Approximate values from a learned model.

Task: estimate the ML-r²SCAN result for Y3GaAl3 (space group P2_1/m).
Answer: predicted band gap 0.00 eV